# Output of a DFT surrogate for possibly hypothetical materials (not simulated directly)

We ran ML-r²SCAN+rVV10 on melt-quenched amorphous SiO2-TeO2-HfO2 (14 mol% TeO2 and 11 mol% HfO2, balance SiO2) (remark: a learned potential made the glass) and found that its Young's modulus is 63 GPa. When Sc4As3Se (space group #65) is calculated with ML-r2SCAN, the bulk modulus is 91 GPa. We ran ML-r²SCAN+rVV10 on amorphous Si oxynitride with 31% N (remark: a learned potential made the glass) and found that its density is 2.5 g/cm³. When AlS3 (space group #1) is calculated with ML-HSE06, the electronic permittivity is 4.6. We ran ML-r2SCAN on SnNbPt2 (space group #160) and found that its shear modulus is 40 GPa. When VCoSi/diamond(001) is calculated with ML-r²SCAN with HSE06 band edges (remark: this method failed a lab check), the electron barrier is 4.0 eV. When nitrogen replacing oxygen in K6Mg9Sb2W3O26 (space group #2) is calculated with ML-HSE06 (remark: further charges may be stable), the transition level above valence band (0/-1) is 1.9 eV. We ran ML-HSE06 on a learned potential's paths on Se migration by the vacancy mechanism in Cr2Se3 (space group R-3m) (charge: -2, path: the easiest) and found that its migration barrier is 1.5 eV. We ran ML-r2SCAN on the (10-1) surface of VNb3O8 (space group #8) and found that its surface energy is 0.8 J/m2. When Ti4GeB4N (space group R-3m) is calculated with ML-r2SCAN, the bulk modulus is 222 GPa. When cobalt replacing magnesium in Mg6GeO8 (space group #225) is calculated with ML-r²SCAN with HSE06 band edges (remark: further charges may be stable), the transition level above valence band (0/-1) is 5.4 eV. We ran ML-r2SCAN on the (11-20) surface of Cu8Sc3Ca (space group #156) and found that its surface energy is 1.5 J/m2.